compound  symmetry  theory  K/μ
tetragonal Co3Al  I4/mmm  ML-r²SCAN  2.50
hexagonal Sr2Au7Al12  P-6  ML-r²SCAN  2.71
rhombohedral Sr2Pt3Ni  R-3m  ML-r²SCAN  2.37
BiSc3S6  P21/m  ML-r²SCAN  2.00
YCrSTe2  C2/m  ML-r²SCAN  1.90
rhombohedral KGdS2  R-3m  ML-r²SCAN+rVV10  1.55
monoclinic Ca6Zr4Co3AgPt  Cm  ML-r²SCAN  2.15
monoclinic V3CoP4  Pm  ML-r²SCAN  1.249
tetragonal Y2ZnAl  P4/mmm  ML-r²SCAN  1.55
hexagonal Zr3Rh2PdAl3  P-62m  ML-r²SCAN  2.68
trigonal CaMgPt2Mn2  P-3m1  ML-r²SCAN  2.24
trigonal ordered In0.2Al0.8  P-3  ML-r²SCAN  3.59